Surrogate-model predictions

## monoclinic HfO2 (P21/c), vacancy of Hf next to interstitial Co
surrogate HSE06 results
complex binding energy for total charge -1: 4.54 eV

## 4H-SiC, F-on-C substitution next to Cl occupying one C site
surrogate HSE06 results
neutral complex dissociation energy: 1.91 eV